- Sn3Bi2S6 (C2/m, No. 12), In substitutional on Bi: ML-hybrid DFT (HSE06) (remark: further charges may be stable) E(+/0) - E_VBM 0.1 eV